Estimates for ideal, clean interfaces

Q: What does ML-r²SCAN+rVV10 give for the N-terminated Ta$_2$N ($\bar{1}$2$\bar{1}$1)–Pt$_3$Sn (111) interface (remark: this method has passed no lab check, and failed one on pairs that react)?
A: The work of separation is 3.2 J/m².

Task: estimate the ML-r²SCAN+rVV10 result for P4/mbm V3B2(201) on P21/c Ca3WO6(010) (remark: this method failed a lab check: work of separation).
Answer: work of separation 2.58 J/m²

Task: estimate the ML-r²SCAN+rVV10 result for a film of Fe (111) on Cu (110).
Answer: work of separation 3.96 J/m²

Task: estimate the ML-r²SCAN+rVV10 result for a BaSnF6(10-10)/NaF(100) junction.
Answer: work of separation 0.3 J/m²

Task: estimate the ML-r²SCAN+rVV10 result for a film of Pd$_4$Se (001) on HoS (100).
Answer: work of separation 2.74 J/m²

Task: estimate the ML-r²SCAN+rVV10 result for a film of Na$_2$S (110) on GaS (0001).
Answer: work of separation 0.27 J/m²

Q: What does ML-r²SCAN+rVV10 give for a film of AlSb (110) on PbTi$_3$O$_7$ (100)?
A: The work of separation is 0.72 J/m².

Q: What does ML-r²SCAN+rVV10 give for C2/m CoGe(110) on I4/mmm TiAl3(112)?
A: The work of separation is 3.27 J/m².

Task: estimate the ML-r²SCAN+rVV10 result for a film of Tl (10$\bar{1}$0) on Li$_2$ZrF$_6$ (10$\bar{1}$0) (remark: this method failed a lab check: work of separation).
Answer: work of separation 0.21 J/m²

Q: What does ML-r²SCAN+rVV10 give for a film of MgB$_2$ (10$\bar{1}$0) on ZrW$_2$ (111)?
A: The work of separation is 5.82 J/m².

Q: What does ML-r²SCAN+rVV10 give for a film of MoB$_2$ (01$\bar{1}$2) on NbSb$_2$ (20$\bar{1}$)?
A: The work of separation is 2.14 J/m².

Q: What does ML-r²SCAN+rVV10 give for a film of Au (110) on Al (100)?
A: The work of separation is 2.76 J/m².

Q: What does ML-r²SCAN+rVV10 give for a film of Mg (10$\bar{1}$1) on Al (111)?
A: The work of separation is 1.52 J/m².

Q: What does ML-r²SCAN+rVV10 give for a film of Os (0001) on Pt$_2$Si (101)?
A: The work of separation is 3.52 J/m².

Task: estimate the ML-r²SCAN+rVV10 result for a film of ErMg (111) on Ni$_2$Ge (001).
Answer: work of separation 3.67 J/m²

Q: What does ML-r²SCAN+rVV10 give for a film of TaN (10$\bar{1}$0) (P$\bar{6}$2m) on CaAg (111)?
A: The work of separation is 2.89 J/m².

Task: estimate the ML-r²SCAN+rVV10 result for a film of Mo$_3$Ge (111) on PtGe (011).
Answer: work of separation 3.58 J/m²

Q: What does ML-r²SCAN+rVV10 give for a film of Ba$_2$CaWO$_6$ (110) on BaZrN$_2$ (001)?
A: The work of separation is 2.35 J/m².

Task: estimate the ML-r²SCAN+rVV10 result for a film of Co$_2$MnGe (111) on Ir (111).
Answer: work of separation 4.92 J/m²

Task: estimate the ML-r²SCAN+rVV10 result for a film of NbIr (101) on LuNbO$_4$ (110) (remark: this method failed a lab check: work of separation).
Answer: work of separation 1.96 J/m²

Q: What does ML-r²SCAN+rVV10 give for a film of Mo$_2$C (101) on Rh$_2$P (111)?
A: The work of separation is 3.7 J/m².

Q: What does ML-r²SCAN+rVV10 give for the SnO$_2$ (110)–W (110) interface (remark: this method failed a lab check: a work of adhesion's change between two substrates)?
A: The work of separation is 2.48 J/m².

Q: What does ML-r²SCAN+rVV10 give for a film of Nb$_4$O$_5$ (101) on Nb$_4$N$_5$ (100)?
A: The work of separation is 2.88 J/m².

Task: estimate the ML-r²SCAN+rVV10 result for a film of Hf$_5$Al$_3$N (10$\bar{1}$1) on RbLuSe$_2$ (10$\bar{1}$4) (remark: this method failed a lab check: work of separation).
Answer: work of separation 1.18 J/m²